Machine-learning estimates, not calculations

compound, method, remark, work of separation [J/m^2]
Cmcm ZrSi2(010) on P63mc MgTe(10-10), estimated r2SCAN+rVV10, this method failed a lab check: work of separation, 1.11
MnAl(001)/PbSe(110), estimated r2SCAN+rVV10, this method failed a lab check: work of separation, 1.46
Fd-3m Bi2Ru2O7(100) on Pm-3m Ni3Ge(110), estimated r2SCAN+rVV10, -, 2.45
Pa(101)/TiGa3(112), estimated r2SCAN+rVV10, -, 3.09